Neural-network predictions for materials that may not exist (not simulated directly).

We ran ML-r2SCAN on Sr2SiO4 [I-42d] and found that its mean electron effective mass is 0.46 electron masses.

When Lu1 Sb1 Te1 [Pnma] is calculated with ML-r²SCAN+rVV10, the mean electron effective mass is 0.256 electron masses.

We ran ML-r²SCAN+rVV10 on Ca6AsN2I3 [C2/m] and found that its mean electron effective mass is 0.62 electron masses.

When Al2 Ge1 O11 Rh3 Y1 [Cm] is calculated with ML-r2SCAN, the mean electron effective mass is 1.80 electron masses.